Machine-learning estimates, not calculations

YSF (10-10) (P63/mmc)/K2Te (110) (Fm-3m) | estimated r²SCAN+rVV10 | work of separation 0.6 J/m2
Ti6Ge5 (011) (Ibam)/Y2C (0001) (R-3m) | estimated r²SCAN+rVV10 | work of separation 2.4 J/m2